Estimates, from a fitted model

Each compound, then its ML-estimated E_g [eV]
SrLi2Sb2O7 = 3.95
Ca2ErTaO6 (Fm-3m) = 4.62
Na2Ga2ZrS6 = 2.67
Cu2ZnSn0.9Si0.1Se4 = 1.08
Cs2KLaCl6 (Fm-3m) = 6.65
NaAgZnS2 = 2.41
CsNb3Pb2O10 (P4/mmm) = 3.15
Zn2CdS5 = 2.56
InHg4As3.9Cl2.1 = 1.44
YScO2.88S0.12 = 5.17
Bi0.86Sr0.14FeO2.935 = 2.09
NaInS1.09Se0.91 = 2.63
SmTmO3 = 5.43
CsLi2B0.2In0.8S3 = 3.40
NdTaMn2O6 = 2.71
EuCoSiSe4 = 1.85
O12PtSn3Sr4 = 2.97
K2NaBO3 = 4.86
Mg3Sb1.88P0.12 = 0.81
HfS0.59Se1.41 = 1.33
Ba5.82Sr0.18Al4B14O33 = 4.45
GdBi0.92Fe0.08O4 = 2.31
ordered CdTe0.8S0.2 = 1.46
Pt0.194Pd0.776S2 = 0.67